Surrogate-model predictions

When a complex of Cd at a W site and Nb in place of one W atom in tungstenite (WS2) in P63/mmc is calculated with ML-estimated HSE06, the binding energy for E_F pinned at the conduction band's bottom is -1.38 eV.
We ran ML-predicted HSE06 on the Na interstitial paired with substitutional In on the Zn site at nearest-neighbour distance in cubic ZnSe and found that its complex binding energy for total charge 0 is -0.12 eV.
We ran ML-estimated HSE06 on the Fe_B-S_N pair in cubic BN and found that its charge-conserving binding energy for Fe_B(-1) + S_N(+1) → Fe_B–S_N(0) is 1.28 eV.
We ran surrogate HSE06 on the W_Hf-Hf_i complex in HfO2 in Pca21 and found that its binding energy (positive if they attract) (W_Hf(0) + Hf_i(0) → W_Hf–Hf_i(0)) is 2.13 eV.